zinc selenide/ZnxMg1−xSe (x = 0.625), (001) orientation, at the in-plane lattice constant of In0.82Al0.18As by ML-HSE06 + spin-orbit coupling (remark: this method failed a lab check) -> hole barrier from the first layer into the second 0.36 eV
In0.125Al0.8125Ga0.0625N/InxAl1−xN (x = 0.375), (10−10) orientation, at the in-plane lattice constant of Al0.1875Ga0.8125N by ML-HSE06 + spin-orbit coupling (remark: this method failed a lab check) -> hole barrier from the first layer into the second -0.47 eV
Hg0.1875Zn0.3125Mg0.5S/AlxGa1−xAs (x = 0.875), (001) orientation, at the in-plane lattice constant of GaAs by ML-HSE06 + spin-orbit coupling (remark: this method failed a lab check) -> hole barrier from the first layer into the second -1.34 eV
GaAs0.5P0.5/Zn0.5625Cd0.4375S on GaAs(001) by ML-HSE06 + spin-orbit coupling (remark: this method failed a lab check) -> hole barrier from the first layer into the second 1.30 eV
In0.1875Al0.0625Ga0.75As/InxGa1−xP (x = 0.8125), (001) orientation, at the in-plane lattice constant of GaAs by ML-HSE06 + spin-orbit coupling (remark: this method failed a lab check) -> hole barrier from the first layer into the second 0.40 eV
Hg0.3125Zn0.6875S0.3125Se0.6875/In0.125Al0.875P0.9375Sb0.0625 on GaAs(001) by ML-HSE06 + spin-orbit coupling (remark: this method failed a lab check) -> hole barrier from the first layer into the second -0.15 eV
Al0.5In0.5N/AlN on GaN(10−10) by ML-HSE06 + spin-orbit coupling (remark: this method failed a lab check) -> hole barrier from the first layer into the second 0.70 eV
Al0.875Ga0.125As0.625P0.375/gallium arsenide, (001) orientation, at the in-plane lattice constant of GaAs by ML-HSE06 + spin-orbit coupling (remark: this method failed a lab check) -> hole barrier from the first layer into the second -0.64 eV
GaAs1−xSbx (x = 0.6875)/Hg0.0625Cd0.9375Se0.875Te0.125, (001) orientation, at the in-plane lattice constant of GaSb by ML-HSE06 + spin-orbit coupling (remark: this method failed a lab check) -> hole barrier from the first layer into the second 1.09 eV
Al0.3125Ga0.6875As0.4375P0.5625/AlAs1−xPx (x = 0.0625), (001) orientation, at the in-plane lattice constant of GaAs by ML-HSE06 + spin-orbit coupling (remark: this method failed a lab check) -> hole barrier from the first layer into the second 0.26 eV
In0.1875Al0.125Ga0.6875Sb/In0.1875Al0.4375Ga0.375Sb, (001) orientation, at the in-plane lattice constant of InP by ML-HSE06 + spin-orbit coupling (remark: this method failed a lab check) -> hole barrier from the first layer into the second 0.14 eV
In0.5Ga0.5As/In0.5625Al0.4375As on GaAs(110) by ML-HSE06 + spin-orbit coupling (remark: this method failed a lab check) -> hole barrier from the first layer into the second 0.21 eV
In0.25Al0.0625Ga0.6875As/In0.25Al0.1875Ga0.5625As0.5Sb0.5, (001) orientation, at the in-plane lattice constant of In0.75Al0.25As by ML-HSE06 + spin-orbit coupling (remark: this method failed a lab check) -> hole barrier from the first layer into the second -0.16 eV
HgxZn1−xS (x = 0.625)/magnesium sulfide, (110) orientation, at the in-plane lattice constant of GaAs by ML-HSE06 + spin-orbit coupling (remark: this method failed a lab check) -> hole barrier from the first layer into the second 1.41 eV
ZnxCd1−xSe (x = 0.5)/cadmium sulfide, (110) orientation, at the in-plane lattice constant of InAs by ML-HSE06 + spin-orbit coupling (remark: this method failed a lab check) -> hole barrier from the first layer into the second 0.48 eV
zinc selenide/Zn0.0625Mg0.9375S0.6875Te0.3125, (001) orientation, at the in-plane lattice constant of ZnSe by ML-HSE06 + spin-orbit coupling (remark: this method failed a lab check) -> hole barrier from the first layer into the second -0.09 eV
In0.375Ga0.625As0.8125Sb0.1875/Al0.125Ga0.875As0.625Sb0.375, (001) orientation, at the in-plane lattice constant of InP by ML-HSE06 + spin-orbit coupling (remark: this method failed a lab check) -> hole barrier from the first layer into the second -0.08 eV
Si0.875Ge0.0625Sn0.0625/Si1−xGex (x = 0.4375), (001) orientation, at the in-plane lattice constant of Si0.3125Ge0.6875 by ML-HSE06 + spin-orbit coupling (remark: this method failed a lab check) -> hole barrier from the first layer into the second -0.11 eV
InxGa1−xAs (x = 0.0625)/In0.0625Al0.3125Ga0.625P, (001) orientation, at the in-plane lattice constant of GaAs by ML-HSE06 + spin-orbit coupling (remark: this method failed a lab check) -> hole barrier from the first layer into the second 0.52 eV
Zn0.0625Cd0.9375Te/Hg0.0625Cd0.9375Te on CdTe(001) by ML-HSE06 + spin-orbit coupling (remark: this method failed a lab check) -> hole barrier from the first layer into the second -0.03 eV
gallium arsenide/Al0.3125Ga0.6875As0.6875Sb0.3125, (110) orientation, at the in-plane lattice constant of GaAs by ML-HSE06 + spin-orbit coupling (remark: this method failed a lab check) -> hole barrier from the first layer into the second -0.35 eV
ZnxCd1−xS (x = 0.5625)/Hg0.25Zn0.75S0.5O0.5, (001) orientation, at the in-plane lattice constant of GaAs by ML-HSE06 + spin-orbit coupling (remark: this method failed a lab check) -> hole barrier from the first layer into the second -0.38 eV
germanium/In0.3125Al0.6875As0.3125P0.6875, (001) orientation, at the in-plane lattice constant of Hg0.0625Zn0.9375Se by ML-HSE06 + spin-orbit coupling (remark: this method failed a lab check) -> hole barrier from the first layer into the second 1.24 eV
InxGa1−xAs (x = 0.25)/Si0.71875Ge0.15625Sn0.125, (001) orientation, at the in-plane lattice constant of Si0.0625Ge0.9375 by ML-HSE06 + spin-orbit coupling (remark: this method failed a lab check) -> hole barrier from the first layer into the second -0.06 eV